Estimates for ideal, clean interfaces

| Crystal | Functional | Remark | Work of separation W_sep [J/m2] |
|---|---|---|---|
| B2 SmRh (110) with a monoclinic Pt3Si (11-1) overlayer | ML-estimated r2SCAN+rVV10 | - | 3.3 |
| orthorhombic perovskite BaTiO3 (010) with an orthorhombic BaPdS2 (110) overlayer | ML-estimated r2SCAN+rVV10 | - | 0.67 |
| Fm-3m Th(111) on I41/amd ThSiO4(100) | ML-estimated r2SCAN+rVV10 | this method failed a lab check: work of separation | 1.49 |
| cubic Li2AgSb (110) with a MgCu2-type HfMo2 (111) overlayer | ML-estimated r2SCAN+rVV10 | this method failed a lab check: work of separation | 2.55 |
| zircon-type CaCrO4 (100) with a trigonal ZrS2 (0001) overlayer | ML-estimated r2SCAN+rVV10 | - | 0.3 |
| Fm-3m VH2(111) on Fm-3m Li2Te(111) | ML-estimated r2SCAN+rVV10 | this method failed a lab check: work of separation | 0.41 |
| hexagonal SrIn2P2 (0001) with a monoclinic MoO2 (010) overlayer | ML-estimated r2SCAN+rVV10 | this method failed a lab check: work of separation | 1.46 |
| anti-ThCr2Si2-type Gd2BiO2 (103) with a body-centered cubic Ta (100) overlayer | ML-estimated r2SCAN+rVV10 | - | 2.78 |
| cubic CuBr (100) with a monoclinic Cu6Sn5 (110) overlayer | ML-estimated r2SCAN+rVV10 | this method failed a lab check: work of separation | 0.9 |
| P63/mmc PtSb(10-10) on Cmc21 ZrGeTe4(010) | ML-estimated r2SCAN+rVV10 | this method failed a lab check: work of separation | 0.51 |
| Pnnm CrB4(001) on Im-3m Fe(110) | ML-estimated r2SCAN+rVV10 | - | 4.87 |
| tetragonal InGaSb2 (001) [zincblende (100)] with a cubic ScPd3 (100) overlayer | ML-estimated r2SCAN+rVV10 | this method failed a lab check: work of separation | 2.31 |
| tetragonal Zr3Te (110) with a monoclinic Pd7Se2 (001) overlayer | ML-estimated r2SCAN+rVV10 | - | 4.72 |
| P63/mmc Be(10-11) on P63/mcm Zr5Al3C(10-10) | ML-estimated r2SCAN+rVV10 | - | 3.07 |
| face-centered cubic Pt (110) with a 3C-Ag (111) overlayer | ML-estimated r2SCAN+rVV10 | - | 3.08 |
| P-3m1 La2O3(0001) on Fm-3m HgF2(111) | ML-estimated r2SCAN+rVV10 | - | 1.51 |
| Nb(110) on NbB(010) (CrB structure) | ML-estimated r2SCAN+rVV10 | this method has passed no lab check, and failed one on pairs that react | 4.44 |
| TiAl (101)–LaGaO3 (100) interface | ML-estimated r2SCAN+rVV10 | this method failed a lab check: a work of adhesion's change between two substrates | 2.43 |
| cubic MgAu (111) with an orthorhombic Cu3Sn (100) overlayer | ML-estimated r2SCAN+rVV10 | - | 1.83 |
| Pm-3m Mg3NF3(100) on F-43m TiNiSn(100) | ML-estimated r2SCAN+rVV10 | - | 1.38 |
| monoclinic Ga2Se3 (010) with an orthorhombic Pd3B (001) overlayer | ML-estimated r2SCAN+rVV10 | this method failed a lab check: work of separation | 1.27 |
| monoclinic TiS3 (001) with a tetragonal MoO2 (001) overlayer | ML-estimated r2SCAN+rVV10 | this method failed a lab check: work of separation | 0.84 |
| orthorhombic OsAs2 (101) with a tetragonal HgCdTe2 (112) [zincblende (110)] overlayer | ML-estimated r2SCAN+rVV10 | - | 1.06 |
| Al (001)–Si-terminated Mo5Si3 (110) interface | ML-estimated r2SCAN+rVV10 | this method has passed no lab check, and failed one on pairs that react | 2.14 |
| tetragonal MnF2 (100) with a hexagonal TiB2 (10-11) overlayer | ML-estimated r2SCAN+rVV10 | this method failed a lab check: work of separation | 1.26 |
| P213 CoSi(100) on R3m GeTe(11-20) | ML-estimated r2SCAN+rVV10 | this method failed a lab check: work of separation | 1.5 |
| trigonal BeF2 (10-10) with a MgCu2-type HfMo2 (111) overlayer | ML-estimated r2SCAN+rVV10 | this method failed a lab check: work of separation | 1.39 |
| rutile-type IrO2 (110) with a cubic Yb (110) overlayer | ML-estimated r2SCAN+rVV10 | - | 3.8 |
| trigonal TiSe2 (0001) with an orthorhombic Ni2Si (001) overlayer | ML-estimated r2SCAN+rVV10 | - | 1.13 |
| tetragonal Ti4O5 (100) with a bct In (001) overlayer | ML-estimated r2SCAN+rVV10 | - | 1.46 |
| cubic CaO (100) with a wurtz-stannite AgCd2GaS4 (100) overlayer | ML-estimated r2SCAN+rVV10 | - | 0.71 |
| cubic AuZn (111) with a hexagonal V2AlC (0001) overlayer | ML-estimated r2SCAN+rVV10 | - | 3.84 |